monoclinic RbCo5S8 in C2/m, no. 12 by ML-r²SCAN -> electron effective mass 2.1 m_0
Ba3Pd2Zn9 in Immm by ML-r²SCAN -> B_0 46 GPa
rhombohedral Na6CoBr8 in R-3m, no. 166 by ML-r2SCAN+U+rVV10 -> electron effective mass 34 m_0
Fm-3m RbCl (100) deposited on P4_2/mnm MgH2 (110) by ML-r2SCAN+rVV10 with HSE06 band edges -> ΔE_v (RbCl relative to MgH2) -1.3 eV
Sc6MoO12 in R-3, (01-12) surface, from the bulk band edges by ML-HSE06 -> ionization energy 7.1 eV
hexagonal Co2Ni3Te in P6_3/m, no. 176, vacancy-mediated tellurium self-diffusion, path: the easiest by ML-r2SCAN+rVV10 on a learned potential's paths -> E_m 1.2 eV
amorphous GaLaOxNy (Ga:La = 68:32, O:N = 92:8) by ML-r²SCAN (remark: a learned potential made the glass) -> formation energy E_f -2.6 eV atom⁻¹
β-(Al0.375Ga0.625)2O3/β-Al1.5In0.25Ga0.25O3 (substrate: β-AlIn0.5Ga0.5O3(−201)) by an ML model of a dielectric-dependent hybrid+SOC (remark: this method failed a lab check) -> ΔE_v (β-Al0.75Ga1.25O3 relative to β-Al1.5In0.25Ga0.25O3) 0.1 eV
Pb2ZnGe2O7 in P42/mnm by ML-HSE06 -> estimated band gap 4.0 eV
Li2NiW2O8 in P-1 by ML-r2SCAN+U -> ΔE_f -2.2 eV atom⁻¹
monoclinic CaFeSnNbS7 in C2/c, no. 15 by ML-r2SCAN+U -> ΔE_f -0.9 eV atom⁻¹
orthorhombic CuGaSeS in I2_12_12_1, no. 24, vanadium incorporated on the gallium sublattice by ML-r2SCAN with HSE06 band edges (remark: further charges may be stable) -> trap level E_t − E_v (1+/0) 0.3 eV
monoclinic Mg2In4Se13 in P2_1/c, no. 14, nitrogen incorporated on the selenium sublattice by ML-DD-RSH-CAM (remark: further charges may be stable) -> trap level E_t − E_v (0/1-) 1.0 eV
monoclinic C15H16CaO2 in P2_1, no. 4 by ML-r2SCAN+rVV10 -> electron effective mass 5 m_0
LaRhPtIn in P-6m2 by ML-r²SCAN -> plasma energy 4.0 eV
rhombohedral K2CrInCuBr7 in R-3m, no. 166 by ML-HSE06 -> estimated band gap 1.5 eV
monoclinic Ca2LaNbO6 in Pc, no. 7, vacancy on the oxygen sublattice by ML-r2SCAN with HSE06 band edges (remark: further charges may be stable) -> trap level E_t − E_v (1+/0) 4.3 eV
orthorhombic GeTa4Te4 in Pbam, no. 55 by ML-r2SCAN+rVV10 -> ΔE_f -0.5 eV atom⁻¹
amorphous As23Ge12Se39S26 by an ML model of a learned potential -> mass per unit volume 3.6 g/cc
amorphous Si–C–N–H (9 at.% Si, 57 at.% C, 22 at.% N and 12 at.% H, mass density 2.307 g cm⁻³) by ML-r2SCAN+rVV10 (remark: a learned potential made the glass) -> ΔE_f 0.0 eV atom⁻¹
orthorhombic Mn2FeMoO6 in Pna2_1, no. 33, vacancy-mediated oxygen self-diffusion, ion charge: -2, path: the easiest by ML-HSE06 on a learned potential's paths -> E_m 0.6 eV
tetragonal Sr3Ca2Si2Ni3Pt3 in P-42_1m, no. 113 by ML-r²SCAN -> plasma energy 2.7 eV
tetragonal AcLa2HoO6 in P4/nmm, no. 129 by ML-r2SCAN+U (remark: without LO-TO splitting) -> highest phonon wavenumber at q = 0 (without LO–TO splitting) 606 cm-1
Sr2Zn3In in Cm by ML-r²SCAN -> shear elastic modulus 23 GPa
amorphous Zr0.67La0.23Y0.1O1.835 by ML-r2SCAN+rVV10 (remark: a learned potential made the glass) -> density (d) 5.7 g/cc
InGaAs (In content 81.25%)/CdMgSe (Cd content 87.5%) (substrate: InP(001)) by ML-HSE06+SOC (remark: this method failed a lab check) -> ΔE_c (Cd0.875Mg0.125Se relative to In0.8125Ga0.1875As) 0.2 eV
rhombohedral Rh5AuGa4 in R-3m, no. 166 by ML-r²SCAN -> estimated band gap 0.0 eV
amorphous Si0.46B0.37Ba0.17O1.645 by ML-r2SCAN+rVV10 (remark: a learned potential made the glass) -> ΔE_f -2.9 eV atom⁻¹
hexagonal Zr (zirconium) in P6_3/mmc, no. 194, dilute Sr impurity by ML-r²SCAN -> enthalpy of solution from the pure element 1.9 eV
orthorhombic Pd2B2O5 in Pmma, no. 51 by ML-r²SCAN (remark: without LO-TO splitting) -> highest phonon wavenumber at q = 0 (without LO–TO splitting) 1319 cm-1
Ca3WO6 in R-3, interstitial H by ML-HSE06 (remark: further charges may be stable) -> trap level E_t − E_v (0/1-) 4.4 eV
rhombohedral Pt16Sn15S17 in R3, no. 146, antimony incorporated on the tin sublattice by ML-r2SCAN with HSE06 band edges (remark: further charges may be stable) -> trap level E_t − E_v (1+/0) 0.8 eV